SrSb2F12 (P-1) (evaluated at temperature T = 300 K) was studied in ML-r²SCAN+rVV10, where its isotopically pure lattice thermal conductivity equals 0.94 W/(m K).

Within ML-r²SCAN+rVV10 with HSE06 band edges, R-3 BaSnF6 (11-20) with a R-3c LaCuO3 (01-12) overlayer (remark: this method failed a lab check) is found to have an electron barrier of 2.16 eV.

Sr8LaTm2Al3Ag2 (P4/m) was studied in ML-r²SCAN, where its plasma frequency equals 1.83 eV.

Within ML-r²SCAN, a neutral Va_Co center in Co2CrGa Heusler alloy (Co-rich chemical potentials) is found to have a formation energy of 1.25 eV.

Within ML-HSE, Ca2Cu3O5 (Cmmm) is found to have an electronic permittivity of 4.94.

Within ML-r²SCAN, SnSe (P-6m2) (remark: without LO-TO splitting) is found to have a highest zone-center phonon frequency of 139 cm-1.

A neutral Cu vacancy in Ga4CuS2 (Cmcm) (Cu-rich) was studied in ML-r²SCAN, where its formation energy equals 0.57 eV.

Within ML-r²SCAN, AcSc2ZrO (P4/mmm) is found to have a predicted band gap of 0.00 eV.

Cr on Ta's site in Ba2LaTaO6 (P21/c) was studied in ML-HSE (remark: further charges may be stable), where its transition level above valence band (0/-1) equals 1.30 eV.

Within ML-r²SCAN, the (100) facet of FeCuGe4 (I4/mcm) is found to have a surface energy of 0.83 J/m2.

Within ML-r²SCAN+rVV10, melt-quenched amorphous Si19C43H38 (at.%, 2.417 g/cm3) (remark: a learned potential made the glass) is found to have a Young's modulus of 204 GPa.

Fm-3m ZrN (100)/Fd-3m Si (110), fit 2 was studied in ML-r²SCAN+rVV10 (remark: this method failed a lab check), where its work of separation equals 1.91 J/m².

melt-quenched amorphous (In2O3)0.336(Ga2O3)0.303(HfO2)0.18(SnO2)0.18 was studied in ML-r²SCAN+rVV10 (remark: a learned potential made the glass), where its density equals 6.65 g/cm³.

Within ML-r²SCAN, AgBeGaO3 (R3m) is found to have an electronic permittivity of 4.67.

Zr6RuPt (I4/mmm) was studied in ML-r²SCAN, where its plasma frequency equals 3.84 eV.

the Pm-3m RbMnF3 (100)/Pmc21 AlGaN2 (110) [wurtzite (10-10)] heterojunction was studied in ML-r²SCAN+rVV10 with HSE06 band edges, where its valence offset (film less substrate) equals -0.68 eV.

AlMgO3 (P-31m) was studied in ML-HSE, where its electronic permittivity equals 2.92.

Within ML-r²SCAN, the (112) facet of MgZn15Si16As8P24 (P1) is found to have a surface energy of 0.94 J/m2.

melt-quenched amorphous Si0.66La0.2Sc0.14O1.135N0.463 was studied in an ML model of a learned potential, where its density equals 3.68 g/cm³.

Within ML-r²SCAN with HSE06 band edges, a Ca_i center in Ca3MoO5 (P63/mmc) (remark: further charges may be stable) is found to have a transition level above valence band (+1/0) of 1.69 eV.

Within an ML model of a dielectric-dependent hybrid+SOC, β-Al0.5In0.5GaO3/β-Ga2O3 on β-Al0.75Ga1.25O3(001) (remark: this method failed a lab check) is found to have an electron barrier from the first layer into the second of 0.12 eV.

Within ML-GGA-PBEsol, the (11-20) facet of TiSn2Bi2Mo3 (P31m) is found to have a surface energy of 1.22 J/m2.

BaMo2O2(PO4)2 (P-1) was studied in ML-r²SCAN+U, where its mean electron effective mass equals 5.9 m_e.

MnCo3Ge (R3m) was studied in ML-r²SCAN, where its shear modulus equals 87 GPa.